Sm₂PdZn₆Ga [R3̄m] by ML-r2SCAN → cohesive energy of the solid 2.85 eV/atom
Tl₆TeO₁₂ [R3̄] by ML-r2SCAN → average acoustic velocity 2.34 km s⁻¹